Crystal & Symmetry & Method & Drude plasma frequency [eV] \\
\hline
cubic SrNb$_{6}$Zn$_{12}$Ag$_{4}$ & Im-3m & ML-r²SCAN & 2.75 \\
trigonal SrLa$_{4}$Tm$_{2}$Sb$_{2}$ & P-3m1 & ML-r²SCAN & 2.05 \\
orthorhombic Y$_{12}$Zr$_{3}$AlZn$_{23}$Pt$_{6}$ & Cmmm & ML-r²SCAN & 2.45 \\
tetragonal Ba$_{3}$Sr$_{3}$Co$_{2}$Si$_{2}$ & I4/mmm & ML-r²SCAN & 1.61 \\
Zr4V6Ge5 & Fm-3m & ML-r²SCAN & 1.81 \\
Zn4Cu12IrRh3 & Cmcm & ML-r²SCAN & 3.95 \\
tetragonal Cu$_{2}$TiSn & P4/mmm & ML-r²SCAN & 3.23 \\
ScZrRhZn & P4mm & ML-r²SCAN & 3.57 \\
tetragonal Ti$_{6}$MoPt & I4/mmm & ML-r²SCAN & 3.02 \\
Mg2Ir & Cmcm & ML-r²SCAN & 4.70 \\
orthorhombic AgPt$_{2}$TeSe$_{4}$ & Amm2 & ML-r2SCAN+rVV10 & 2.61 \\
tetragonal LaRuV$_{5}$ & P4/mmm & ML-r²SCAN & 3.13 \\
Ta4Nb2Co7 & R-3m & ML-r²SCAN & 2.21 \\
monoclinic Y$_{6}$BiP$_{2}$Te$_{3}$ & C2/m & ML-r2SCAN+rVV10 & 3.00 \\
rhombohedral Ir$_{3}$PtSi$_{3}$ & R-3 & ML-r²SCAN & 3.15 \\
Zr$_3$AmS$_3$Br$_6$ & Pc & ML-r2SCAN+rVV10 & 0.69 \\